Rough figures, taken from calculations and perturbed at random

The Si_Hf-C_O associate in baddeleyite-type HfO2 was studied in approximate HSE06 hybrid DFT (remark: C_O–Si_Hf(+6) has rearranged away from the named sites; C_O–Si_Hf(+6) may not be converged; the host may rearrange around C_O(+6); C_O(+6) may not be converged), where its complex binding energy (C_O^{6+} + Si_Hf^{0} → (C_O–Si_Hf)^{6+}, energy cost of separating the pair) equals 2.77 eV.

Within approximate r2SCAN meta-GGA, interstitial Li (Li_i) diffusion in θ-Al2O3 (charge state +1) is found to have a migration energy along [0 1 0] of 0.41 eV.

Within approximate HSE06 hybrid DFT, Al on C's site next to As on C's site in C (Fd-3m) is found to have a complex binding energy (Al_C^{1+} + As_C^{1+} → (Al_C–As_C)^{2+}, energy cost of separating the pair) of 0.61 eV.

The H_i-Ge_Si associate in 4H-SiC was studied in approximate HSE06 hybrid DFT, where its complex binding energy (Ge_Si^{0} + H_i^{1-} → (Ge_Si–H_i)^{1-}, energy cost of separating the pair) equals 0.02 eV.

The Mg_Zr-La_Zr associate in monoclinic ZrO2 (P21/c) was studied in approximate HSE06 hybrid DFT, where its complex binding energy (Fermi energy at the conduction band edge, energy cost of separating the pair) equals -0.21 eV.

Within approximate HSE06 hybrid DFT, the C_O-C_O associate in c-In2O3 (remark: C_O–C_O(+8) is lower with its parts further apart; C_O–C_O(+8) may not be converged; C_O–C_O(+6) may not be converged; a level of C_O–C_O may be missing) is found to have a (8+/6+) charge transition level below the CBM of 2.28 eV.

Within approximate HSE06 hybrid DFT, the P_Si-P_Si associate in Si is found to have a complex binding energy (P_Si^{1+} + P_Si^{1+} → (P_Si–P_Si)^{2+}, energy cost of separating the pair) of -0.77 eV.

The Y_Zr-Al_Zr associate in HfZrO4 (Pc) (ordered alloy phase) was studied in approximate HSE06 hybrid DFT, where its complex binding energy (neutral pair from neutral constituents, energy cost of separating the pair) equals 1.29 eV.

Within approximate HSE06 hybrid DFT, the Ga_Sn-Al_Sn associate in rutile SnO2 (remark: the host may rearrange around Al_Sn–Ga_Sn(+1); a lower state of Al_Sn–Ga_Sn(+1) may be missing) is found to have a complex binding energy (Al_Sn^{0} + Ga_Sn^{1+} → (Al_Sn–Ga_Sn)^{1+}, energy cost of separating the pair) of 0.65 eV.

S on O's site next to interstitial Li in α-quartz SiO2 (P3221) was studied in approximate HSE06 hybrid DFT (remark: the host may rearrange around S_O–Li_i(-1); the host may rearrange around Li_i(-1)), where its complex binding energy (S_O^{0} + Li_i^{1-} → (S_O–Li_i)^{1-}, energy cost of separating the pair) equals 0.58 eV.

Li migration by the interstitial mechanism in AlAs (F-43m) (zinc-blende, charge +1) was studied in approximate HSE06 hybrid DFT, where its three-dimensional migration energy equals 0.73 eV.

Interstitial Au (Au_i) diffusion in ZnO (charge state +1) was studied in approximate r2SCAN meta-GGA, where its three-dimensional migration energy equals 1 eV.

Within approximate HSE06 hybrid DFT, the B_Si-Al_Si associate in HfSiO4 (I41/amd) (remark: Al_Si–B_Si can rearrange into a lower defect) is found to have a (1−/2−) charge transition level above the VBM of 1.32 eV.

Within approximate HSE06 hybrid DFT, interstitial Al (Al_i) diffusion in GaAs (charge state +3) is found to have a three-dimensional migration energy of 0.59 eV.

Within approximate HSE06 hybrid DFT, the P_Ge-C_Ge associate in Ge is found to have a complex binding energy (neutral pair from neutral constituents, energy cost of separating the pair) of -0.25 eV.

Within approximate HSE06 hybrid DFT, the H_i-V_Mo associate in 2H-MoS2 (P63/mmc) (remark: v_Mo–H_i(-3) may not be converged) is found to have a complex binding energy (V_Mo^{2-} + H_i^{1-} → (V_Mo–H_i)^{3-}, energy cost of separating the pair) of 2.01 eV.

F on O's site next to a vacancy of Ge in rutile GeO2 (P42/mnm) was studied in approximate HSE06 hybrid DFT (remark: F_O–v_Ge(+1) can rearrange into a lower defect; the host may rearrange around F_O–v_Ge(+1); the host may rearrange around F_O–v_Ge(0); F_O–v_Ge can rearrange into a lower defect), where its (1+/0) charge transition level above the VBM equals 0.91 eV.

Within approximate r2SCAN meta-GGA, vacancy-mediated Be diffusion on the Ga sublattice in GaN (charge state -4) (remark: The guest and the vacancy have formal charges of one sign, so they may repel, and be kept together only by the definition) is found to have a barrier to migration along the (0 0 1) plane of 1.55 eV.

Within approximate HSE06 hybrid DFT, interstitial As (As_i) diffusion in rhombohedral LaAlO3 (charge state -1) (remark: r2SCAN's barrier changed by -0.35 eV from the smaller supercell to the larger, so it may not be converged in the cell's size) is found to have a three-dimensional migration energy of 0.84 eV.

The V_Zn-Ag_Zn associate in zinc-blende ZnS (F-43m) was studied in approximate HSE06 hybrid DFT (remark: Ag_Zn–v_Zn can rearrange into a lower defect), where its complex binding energy (Ag_Zn^{1-} + V_Zn^{1-} → (Ag_Zn–V_Zn)^{2-}, energy cost of separating the pair) equals -0.08 eV.

Within approximate HSE06 hybrid DFT, Be on Al's site next to a vacancy of Al in wurtzite AlN (P63mc) (remark: Be_Al–v_Al(-4) may not be converged; Be_Al–v_Al can rearrange into a lower defect) is found to have a (3−/4−) charge transition level above the VBM of 3.26 eV.

The V_Mg-Na_Mg associate in MgO was studied in approximate HSE06 hybrid DFT, where its (2−/3−) charge transition level below the CBM equals 4.53 eV.

Within approximate HSE06 hybrid DFT, O on P's site next to Te on P's site in zinc-blende GaP (F-43m) (remark: the host may rearrange around O_P–Te_P(0)) is found to have a complex binding energy (O_P^{1-} + Te_P^{1+} → (O_P–Te_P)^{0}, energy cost of separating the pair) of 0.97 eV.

The As_Te-Ag_Cd associate in CdTe was studied in approximate HSE06 hybrid DFT (remark: the host may rearrange around Ag_Cd–As_Te(0)), where its complex binding energy (neutral pair from neutral constituents, energy cost of separating the pair) equals 1.03 eV.

Within approximate HSE06 hybrid DFT, the V_B-N_B associate in h-BN is found to have a (0/1−) charge transition level above the VBM of 3.13 eV.

Within approximate r2SCAN meta-GGA, interstitial Sn (Sn_i) diffusion in bixbyite Sc2O3 (charge state +4) is found to have a three-dimensional migration energy of 2.67 eV.

Cr migration by the interstitial mechanism in GaSb (F-43m) (zinc-blende, charge +1, unpaired electrons: 5) was studied in approximate r2SCAN meta-GGA, where its three-dimensional migration energy equals 0.3 eV.

Within approximate HSE06 hybrid DFT, the Zn_Ga-Sn_Ga associate in InGaZnO4 (P2/m) (ordered alloy phase) is found to have a complex binding energy (Sn_Ga^{1+} + Zn_Ga^{1-} → (Sn_Ga–Zn_Ga)^{0}, energy cost of separating the pair) of 0.51 eV.

Mg on Cu's site next to Mg on Cu's site in Cu2O (Pn-3m) was studied in approximate HSE06 hybrid DFT (remark: the host may rearrange around Mg_Cu–Mg_Cu(0)), where its (2+/0) charge transition level above the VBM equals -0.15 eV.

Within approximate HSE06 hybrid DFT, F on O's site next to N on O's site in hexagonal La2O3 (P-3m1) is found to have a complex binding energy (F_O^{1-} + N_O^{1-} → (F_O–N_O)^{2-}, energy cost of separating the pair) of -0.08 eV.

Within approximate HSE06 hybrid DFT, N on Te's site next to a vacancy of Zn in ZnTe (F-43m) (remark: N_Te–v_Zn(+2) can rearrange into a lower defect; the host may rearrange around N_Te–v_Zn(+2); N_Te–v_Zn can rearrange into a lower defect) is found to have a complex binding energy (N_Te^{1-} + V_Zn^{0} + 3 h⁺ → (N_Te–V_Zn)^{2+}, energy cost of separating the pair) of 0.56 eV.

Within approximate HSE06 hybrid DFT, vacancy-mediated Si diffusion on the Zn sublattice in ZnSe (charge state 0) is found to have a three-dimensional migration energy of 2.44 eV.